Output of a DFT surrogate (not simulated directly):

## Ag₂SrZn in R3̄m
ML-r2SCAN results
ε_2^inter(3 eV): 3.03

## junction between CdSe and In₀.₀₆₂₅Al₀.₉₃₇₅As, strained to MgS₀.₃₁₂₅Se₀.₆₈₇₅ (001)
ML-HSE06+SOC results
estimated E_g(CdSe): 1.29 eV

## AuBiCd₃Ga₃Sr₃ in P3̄m1
ML-r2SCAN+rVV10 results
theoretical density: 7.02 g/cm^3

## NaGaSnS4 in I-4
ML-r2SCAN shifted to the HSE06 gap results
static index of refraction (electronic only): 2.15